Learned estimates of DFT results for known or invented materials

Crystal; Symmetry; Case; Theory; Remark; Result
rhombohedral SrCa₂MgTe₄; R3̄m; -; ML-DFT (r2SCAN); -; high-frequency dielectric constant ε∞ 6.05
CaMoB3; P21/m; Ca and Mo on each other's sites, charge: 0; ML-DFT (r2SCAN); -; formation energy of a close antisite pair 3.15 eV
monoclinic Ti₃OH(131) surface; C2/m; -; ML-DFT (r2SCAN); -; electron work function 3.66 eV
tetragonal W₃H₂(201) surface; P4/mbm; -; ML-RPBE; -; DFT-RPBE adsorption energy E_ads of C 1.26 eV
cubic iridium; Fm3̄m; Sn as a dilute alloying solute; ML-DFT (r2SCAN); -; heat of solution with respect to the pure elemental solute 0.57 eV
interface between amorphous ScYO₃ and In₂AsP; -; -; ML-r2SCAN with hybrid band edges; "a learned potential made the glass; this method failed a lab check"; CBO (insulator relative to the semiconductor) 2.93 eV
rhombohedral Rb₆NpO₆; R3̄; -; ML-DFT (r2SCAN); -; formation energy -2.05 eV atom⁻¹
orthorhombic TmTi₃; Pnma; -; ML-DFT (r2SCAN); -; bare plasma frequency ωpl 1.66 eV
β-In0.5Ga1.5O3/β-Al0.5In0.25Ga1.25O3 on β-AlGaO3(010); -; -; an ML model of a dielectric-dependent hybrid with spin–orbit coupling; this method failed a lab check; valence band lineup (first layer measured from the second layer) -0.03 eV
rhombohedral ordered In₀.₂Al₀.₈Sb; R3m; temperature: 300; ML-DFT (r2SCAN); -; isotopically pure average lattice thermal conductivity at 300 K (r2SCAN, BTE) 19.9 W m⁻¹ K⁻¹
cubic Mg₂Ge(110)/tetragonal HfO₂(100) heterointerface; -; -; ML-r2SCAN+rVV10 with HSE06 band edges; -; valence band lineup (film measured from the substrate) 4.75 eV
rhombohedral As₂Te₂Se; R3̄m; Li at the As position (LiAs); an ML model of the study of a defect (r2SCAN+rVV10, against HSE06's band edges); further charges may be stable; defect formation energy at mid-gap under the most favorable growth conditions 0.02 eV
rhombohedral ZnCu₂Ge₆P₄Au₂; R3̄m; -; ML-DFT (r2SCAN); -; formation energy -0.05 eV atom⁻¹
hexagonal Al₃ZnCu₂Pt₄(202̄3) surface; P6̄m2; -; ML-DFT (r2SCAN); -; electron work function 4.67 eV
glassy Al₀.₆₇Si₀.₂₈Ta₀.₀₅O₁.₆₉; -; -; ML-DFT (r2SCAN); a learned potential made the glass; predicted band gap Eg including band-tail states 4.24 eV
Cs2VW3O12; R-3m; -; ML-r2SCAN+U; -; me* 1.50 mₑ
monoclinic Zn₃TeS₂; Cc; Mn at the Zn position (MnZn), at the allowed chemical potentials that minimize its formation energy; ML-r2SCAN with HSE06 band edges; further charges may be stable; defect formation energy with EF halfway between the VBM and CBM -0.04 eV
tetragonal AgAuF₄(110)/tetragonal Sr₄P₂O(001) heterointerface; -; -; ML-r2SCAN+rVV10 with HSE06 band edges; -; valence band lineup (film measured from the substrate) -1.46 eV
trigonal CoThCl₆; P3̄1c; -; ML-r2SCAN+U+rVV10 and HSE06; -; high-frequency dielectric constant ε∞ 3.20
orthorhombic Cu₂CdGeTeS₃(010) surface; Pna2₁; -; ML-DFT (r2SCAN); -; surface energy σ 0.25 J/m²
tetragonal UGa₅Cd₂; P4/mmm; -; ML-DFT (r2SCAN); -; bulk modulus B 72 GPa
TaRh2; Pnma; (001) surface; ML-RPBE; -; DFT-RPBE adsorption energy E_ads of H -0.46 eV
Re(0001)/ML SnS₂ junction; -; -; ML-r2SCAN+rVV10; -; unrelaxed work of separation W_sep 6.51 J/m²
tetragonal Ga₁₉Fe₅Co₆Ir; P4̄m2; -; ML-DFT (r2SCAN); -; predicted bandgap 0.00 eV
hexagonal MgCaTe₂; P6₃/mmc; Ca–Mg antisite pair, charge: 0; ML-r2SCAN+rVV10; -; formation energy of a close antisite pair 0.26 eV
cubic ScAuGe; F4̄3m; -; ML-r2SCAN, quasi-harmonic to first order; -; average linear CTE at 300 K (r2SCAN) 10.0 10⁻⁶/K
RuAl(110)–CaO(001) interface; -; -; ML-r2SCAN+rVV10 with HSE06 band edges; -; barrier height ΦBn 2.47 eV
In₀.₁₂₅Al₀.₅Ga₀.₃₇₅As–ZnSe₁₋ₓTeₓ (x = 0.0625) heterointerface, strained to Si (110); -; -; ML-HSE06 with spin–orbit coupling; this method failed a lab check; conduction band lineup (second layer measured from the first layer) 0.04 eV
trigonal TbMnSi₂; P321; -; ML-DFT (r2SCAN); -; modulus of rigidity (G) 72 GPa
hexagonal Nb₆Sn₃Te₆Pd₁₃; P6₃mc; -; ML-r2SCAN+rVV10; -; predicted bandgap 0.00 eV
Ga3Ge2; C2/m; (40-1) surface; ML-DFT (r2SCAN); -; electron work function 4.50 eV
AlAs₁₋ₓSbₓ (x = 0.9375)–Zn₀.₄₃₇₅Cd₀.₅₆₂₅S₀.₃₁₂₅Te₀.₆₈₇₅ heterointerface, strained to InP (001); -; -; ML-HSE06 with spin–orbit coupling; this method failed a lab check; valence band lineup (first layer measured from the second layer) 0.61 eV